Learned estimates of DFT results for real and hypothetical materials (not simulated directly)

Na4HgTe2 (space group P4/mmm) / ML-r²SCAN+rVV10 / effective mass of holes 0.73 m₀
C8H2O3Br2 (space group P-1) / ML-r²SCAN+rVV10 / effective mass of holes 4.4 m₀
orthorhombic InO2H (space group #58) / ML-DFT (r2SCAN) / effective mass of holes 2.80 m₀
orthorhombic strontium chlorate (space group #43) / ML-DFT (r2SCAN) / effective mass of holes 9.5 m₀
orthorhombic BaCu6Ge2Se8 (space group #57) / ML-DFT (r2SCAN) / effective mass of holes 1.40 m₀
monoclinic Na9ZnIn2SnAs7 (space group #4) / ML-r²SCAN+rVV10 / effective mass of holes 0.73 m₀
monoclinic Rb3ScSb2Te6 (space group #12) / ML-r²SCAN+rVV10 / effective mass of holes 0.73 m₀
tetragonal Si2CO2 (space group #141) / ML-r²SCAN+rVV10, averaged at 300 K / avg. m_h* 1.64 m₀
rhombohedral RbRhSe2 (space group #166) / ML-DFT (r2SCAN) / effective mass of holes 1.39 m₀
CsK4NaIn2NHS5 (space group P1) / ML-r²SCAN+rVV10 / effective mass of holes 8.8 m₀
K3Rb5U3CoCl22 (space group P-1) / ML-r²SCAN+U / effective mass of holes 33 m₀
triclinic Na2NiW2O8 (space group #2) / ML-r²SCAN+U / effective mass of holes 4.2 m₀
hexagonal Cs3NaZr2Te3I6 (space group #194) / ML-r²SCAN+rVV10 / effective mass of holes 0.77 m₀
orthorhombic barium manganese tungstate (space group #71) / ML-r²SCAN+U / effective mass of holes 4.6 m₀
monoclinic NaCa3Tl2H3O6 (space group #15) / ML-r²SCAN+rVV10 / effective mass of holes 2.59 m₀
trigonal CeIrSbO6 (space group #163) / ML-r²SCAN+U / effective mass of holes 4.4 m₀
monoclinic Na2Ge3P3 (space group #12) / ML-HSE06 with spin-orbit coupling where it matters, averaged at 300 K, over all directions / direction-averaged hole mass from HSE06 0.72 m₀
rhombohedral RaHfBr6 (space group #166) / ML-DFT (r2SCAN) / effective mass of holes 1.26 m₀
orthorhombic AgScHfS4 (space group #74) / ML-r²SCAN+rVV10 / effective mass of holes 0.63 m₀
orthorhombic As6FeGe4O18 (space group #42) / ML-r²SCAN+U / effective mass of holes 31.4 m₀
triclinic Ba4Lu6TcRuO17 (space group #2) / ML-DFT (r2SCAN) / effective mass of holes 10.8 m₀
orthorhombic C3H7NO4 (space group #33) / ML-r²SCAN, averaged at 300 K, over all directions / avg. m_h* 7.9 m₀
KTl3F6 (space group Fm-3m) / ML-DFT (r2SCAN) / effective mass of holes 3.3 m₀
Ba3Al2P4 (space group Pnnm) / ML-r²SCAN+rVV10 / effective mass of holes 0.80 m₀